Machine-learning estimates, not calculations

We ran surrogate HSE06 on one O atom in an interstitial position paired with Cu at a site normally held by Hf at nearest-neighbour distance in monoclinic HfO2 (P21/c) and found that its binding energy for all-neutral constituents is 1.54 eV.
We ran estimated HSE06 on the Li_Ga-Fe_i complex in wurtzite GaN and found that its binding energy (positive if they attract) (Li_Ga(-1) + Fe_i(+1) → Li_Ga–Fe_i(0)) is 2.89 eV.
We ran ML-predicted HSE06 on a complex of C on the O site and Ta at a Ge site in rutile GeO2 and found that its reaction energy gain for C_O(+2) + Ta_Ge(+1) → C_O–Ta_Ge(+3) is -0.58 eV.
We ran ML-HSE06 on a nearest-neighbor pair of the silicon vacancy and a tellurium atom occupying a silicon site in 4H-SiC (remark: shallow levels aren't counted) and found that its transition level above valence band (0/-1) is 2.07 eV.
When F substituting Au and migrating via a Au vacancy in Au (Fm-3m) (fcc) is calculated with ML-predicted r2SCAN, the migration barrier is 0.49 eV.
When the K_i defect and the F-on-Se substitution side by side in 2H-WSe2 is calculated with surrogate HSE06, the binding energy with pair and constituents neutral is 0.8 eV.
We ran surrogate r2SCAN on the Ni interstitial, q = +2 in tetragonal SrTiO3 and found that its migration barrier is 1.97 eV.
We ran estimated HSE06 on a single Br atom replacing F as a nearest neighbour of a single Si atom replacing Ca in fluorite CaF2 and found that its energy released by the reaction Br_F(-1) + Si_Ca(-2) + e⁻ → Br_F–Si_Ca(-4) is 1.62 eV.